Values estimated by a neural network for real and hypothetical materials

[ML-HSE06+SOC] GaAs/Ga₀.₁₈₇₅Al₀.₈₁₂₅Sb, (001) orientation, at the in-plane lattice constant of In₀.₁₂₅Ga₀.₈₇₅As (remark: this method failed a lab check): valence-band offset (GaAs minus Al₀.₈₁₂₅Ga₀.₁₈₇₅Sb) = -0.70 eV
[ML-HSE06] orthorhombic AsCuO₄ (space group Pbca), (100) slab, from the bulk band edges: IP = 9.33 eV
[ML-r2SCAN with HSE06 band edges] monoclinic K₆O₇Si₂ (space group P2₁/c), nitrogen dopant on an oxygen site (N_O) (remark: further charges may be stable): (0/+) donor level above the valence band = 0.71 eV
[ML-r2SCAN+rVV10 with HSE06 band edges] P4/mmm TiAl(110)/Fd-3m La₂Zr₂O₇(110) Schottky contact (remark: this method failed a lab check): n-type barrier height = 1.50 eV